## InAlP (75% In)/In₀.₅₆₂₅Al₀.₄₃₇₅As₀.₈₇₅Sb₀.₁₂₅ heterojunction, strained to Al₀.₄₃₇₅Ga₀.₅₆₂₅As₀.₆₂₅Sb₀.₃₇₅ (110)
ML-HSE06+SOC results
remark: this method failed a lab check
barrier height for holes going from the first layer to the second layer: -0.6 eV

## InAsP (6.25% P)/InGaP (12.5% In) heterojunction, strained to InAs (001)
ML-HSE06+SOC results
remark: this method failed a lab check
barrier height for holes going from the first layer to the second layer: -0.1 eV